Surrogate-model predictions

Q: What does estimated r2SCAN+rVV10 give for Cmcm CrB(111) on Pm-3m HoHg(100)?
A: The work per unit area to separate the interface into two free surfaces is 3.38 J/m2.

Task: estimate the estimated r2SCAN+rVV10 result for Fm-3m RbCl(100) on P-31m SrSb2O6(10-12).
Answer: work per unit area to separate the interface into two free surfaces 0.48 J/m2